Estimates for ideal, clean interfaces

surrogate r²SCAN+rVV10 gives the Fe3Al2Si4(021)/NbP(001) interface a work of separation per unit area of 4 J/m². surrogate r²SCAN+rVV10 predicts that the Ag2F(01-11)/RuO2(110) interface has a work of separation per unit area of 1.8 J/m². surrogate r²SCAN+rVV10 predicts that the Mo3B2(201)/PdCoO2(01-12) interface has a work of separation per unit area of 3.2 J/m². surrogate r²SCAN+rVV10 predicts that CuAu(101) on TaN-ended Ta2N(−12−11) (ε-Fe2N structure) (remark: this method has passed no lab check, and failed one on pairs that react) has an interface separation energy of 3.1 J/m². surrogate r²SCAN+rVV10 gives Cmcm ScGe2(021) on F-43m CuI(110) (remark: this method failed a lab check: work of separation) a work of separation per unit area of 0.8 J/m². surrogate r²SCAN+rVV10 gives Mg(0001) bonded to tetragonal zirconia-structured HfO2(001) (remark: this method failed a lab check: a work of adhesion's change between two substrates) an interface separation energy of 0.9 J/m². surrogate r²SCAN+rVV10 gives the YNi2(100)/V3Sb(100) interface a work of separation per unit area of 3.9 J/m². surrogate r²SCAN+rVV10 predicts that the FePt(100)/B13C2(01-12) interface has a work of separation per unit area of 4.2 J/m². surrogate r²SCAN+rVV10 gives Pm-3m NdCd(100) on I4/mcm Ta2B(101) a work of separation per unit area of 3.3 J/m². surrogate r²SCAN+rVV10 predicts that the Mo3B2(100)/CaAg(001) interface has a work of separation per unit area of 2.4 J/m². surrogate r²SCAN+rVV10 predicts that the Lu(0001)/NdB6(111) interface has a work of separation per unit area of 2.9 J/m². surrogate r²SCAN+rVV10 gives the Bi(0001)/Ru2Si(001) interface a work of separation per unit area of 1.8 J/m². surrogate r²SCAN+rVV10 gives the NiS(11-20)/FeNi3(110) interface a work of separation per unit area of 3.3 J/m². surrogate r²SCAN+rVV10 predicts that the YCu5(0001)/CdZnTe2(100) [zincblende (110)] interface (remark: this method failed a lab check: work of separation) has a work of separation per unit area of 1.5 J/m². surrogate r²SCAN+rVV10 gives Fm-3m ScSb(100) on P63/mmc SrIn2P2(0001) (remark: this method failed a lab check: work of separation) a work of separation per unit area of 1.2 J/m². surrogate r²SCAN+rVV10 predicts that the LaMg(111)/tetragonal MoO2(100) interface has a work of separation per unit area of 3.5 J/m².